formula & symmetry & case & method & site-exchange energy for two neighboring atoms [eV] \\
\hline
Ag2CaInF7 & Imma & In and Ca on each other's sites, charge: 0 & ML-r²SCAN & 0.29 \\
Zn7Pt3 & No. 229 & (Zn_Pt + Pt_Zn) defect complex, charge: 0 & ML-r²SCAN & 1.11 \\